These notes report only estimates from a machine-learned model of what the named methods would give, not calculations or measurements. Some random noise has been added.

System: the As(O)-Ru(i) complex in θ-Al2O3; functional: ML-estimated HSE06 hybrid DFT; binding energy of the complex (positive = bound) for neutral defects: about 4.4 eV.
Checked the ML-estimated HSE06 hybrid DFT E_bind for neutral defects (> 0 is attractive) for a Zr–Zr defect pair (ZrSi–ZrSi) in zinc-blende SiGe (F-43m, #216, an ordered alloy) and got about 0.3 eV.
System: Sr(001) on TiC(001) (rock salt structure) with 7.1 atoms/nm² of N where the two meet (remark: this method has passed no lab check, and failed one on pairs that react); functional: ML-estimated r2SCAN+rVV10; work of adhesion (energy per area to part the interface into relaxed surfaces, leaving the impurity where the energy is lower): about 1.5 J m-2.
In ML-estimated HSE06 hybrid DFT, the binding energy of the complex (neutral defects, > 0 is attractive) associated with Hf on Al's site next to Zn on Al's site in theta-Al2O3 (C2/m) is 5.4 eV.
For a system consisting of Pd(111) deposited over 4.9 atoms of N per square nanometre on MoC(10-10) (tungsten carbide structure) (remark: not checked against measurements), the ML-estimated r2SCAN meta-GGA work of adhesion (energy per area to part the interface into relaxed surfaces, leaving the impurity where the energy is lower) is about 2.33 J m-2.
As for Re on B's site next to interstitial O in BN (F-43m), the binding energy (positive if they attract) (between neutral defects) with ML-estimated HSE06 hybrid DFT comes out at 1.8 eV.
Here the impurity-modified work of separation for the Sb(0001)/Hf-terminated HfB2(0001) (aluminium diboride structure) boundary decorated with 9.8 Si atoms per square nanometre (remark: this method has passed no lab check, and failed one on pairs that react) is given by ML-estimated r2SCAN+rVV10 as 0.9 J m-2.
The ML-estimated HSE06 hybrid DFT functional places the interstitial detachment energy (cost of moving the added interstitial far from the cluster, all species neutral) for a monovacancy with one S substituted in its first shell in diamond cubic Si (Fd-3m) with interstitial B attached at 5.7 eV.
